Estimated by a model fitted to DFT

rutile tin dioxide, Co_i–H_i center
functional: estimated HSE
pair binding energy (EF at the CBM, isolated defects minus complex): -0.16 eV